At the ML-DFT (r2SCAN) level, CaBiO2At (I4mm) shows a bulk modulus B0 of 43.2 GPa.
At the ML-DFT (r2SCAN) level, intermetallic MnIn2Au2 (I4/mmm, no. 139) shows a bulk modulus B0 of 87 GPa.
According to ML-DFT (r2SCAN), a dilute solid solution of silicon in Ni has an enthalpy of dissolution of the solute from its elemental form of -1.53 eV.
According to ML-DFT (r2SCAN), the AlAs(001)/WGe2 interface has an interfacial energy of 1.45 J m⁻².